* hexagonal FrCa(CO3)F [P-62m, #189]: ML-r²SCAN + spin-orbit coupling valence-band spin-splitting energy 0.07 meV
* monoclinic PtSnO4(CO2) [P21, #4]: ML-r²SCAN + spin-orbit coupling valence-band spin-splitting energy 39.03 meV
* rhombohedral C6H14Cl6N2Pt [R-3m, #166]: ML-r²SCAN + spin-orbit coupling valence-band spin-splitting energy 0.00 meV
* monoclinic KGe2IO7 [Pm, #6]: ML-r²SCAN + spin-orbit coupling valence-band spin-splitting energy 1.55 meV
* orthorhombic Bi2OS2 [Immm, #71]: ML-r²SCAN + spin-orbit coupling valence-band spin-splitting energy 0.00 meV
* monoclinic C5H5MgIN6O [P21/c, #14]: ML-r²SCAN + spin-orbit coupling valence-band spin-splitting energy 0.00 meV
* orthorhombic BeGeCl4 [Cmcm, #63]: ML-r²SCAN + spin-orbit coupling valence-band spin-splitting energy 0.00 meV
* hexagonal TlV3O6(SO3)2 [P63, #173]: ML-r²SCAN + spin-orbit coupling valence-band spin-splitting energy 0.07 meV
* orthorhombic Ba3Sn3As2P4O21 [Pba2, #32]: ML-r²SCAN + spin-orbit coupling valence-band spin-splitting energy 0.02 meV
* BaSrW2O8 [I-4m2]: ML-r²SCAN + spin-orbit coupling valence-band spin-splitting energy 0.06 meV
* rhombohedral ZnBe3Te4 [R3m, #160]: ML-r²SCAN + spin-orbit coupling valence-band spin-splitting energy 0.00 meV
* monoclinic Al3BiP2N2 [Cm, #8]: ML-r²SCAN + spin-orbit coupling valence-band spin-splitting energy 12.88 meV
* rhombohedral RbYRh2Br6 [R3, #146]: ML-r²SCAN + spin-orbit coupling valence-band spin-splitting energy 34.42 meV
* monoclinic P5O7I [P21/c, #14]: ML-r²SCAN + spin-orbit coupling valence-band spin-splitting energy 0.00 meV
* monoclinic C10H12O4Mo [P21, #4]: ML-r²SCAN + spin-orbit coupling valence-band spin-splitting energy 2.35 meV
* rhombohedral Y2Te3 [R-3m, #166]: ML-r²SCAN + spin-orbit coupling valence-band spin-splitting energy 0.00 meV